Learned estimates of DFT results for possibly hypothetical materials (not simulated directly)

formula & symmetry & method & conduction-band effective mass [mₑ] \\
\hline
Ca8As2S5 & C2/m & ML-r2SCAN+rVV10 & 0.50 \\
La2GeO4Se & Pbcm & ML-DFT (r2SCAN) & 2.13 \\
Y5O4(TeO3)2Br3 & C2/m & ML-DFT (r2SCAN) & 1.26 \\
C$_{11}$H$_{21}$N$_{2}$O$_{5}$P & Pnma & ML-r2SCAN+rVV10 & 8.2 \\
AsFMg$_{2}$O$_{4}$ & Cc & ML-DFT (r2SCAN) & 0.47 \\
Na2TiF6 & P321 & ML-DFT (r2SCAN) & 43 \\
Ge$_{2}$Sb$_{2}$Se$_{7}$ & Pmmn & ML-r2SCAN+rVV10 & 0.44 \\
CaNNbO$_{2}$ & P4/mmm & ML-DFT (r2SCAN) & 0.30 \\
Cs$_{2}$F$_{7}$Pd$_{2}$Rb & I4/mmm & ML-DFT (r2SCAN) & 1.78 \\
As$_{3}$Ba$_{5}$ClO$_{12}$ & P6$_{3}$/m & ML-DFT (r2SCAN) & 0.47 \\
Cl$_{8}$K$_{6}$Zn & Fm$\bar{3}$m & ML-r2SCAN+rVV10 & 0.57 \\
Cs6ICl5 & C2/m & ML-DFT (r2SCAN) & 0.41 \\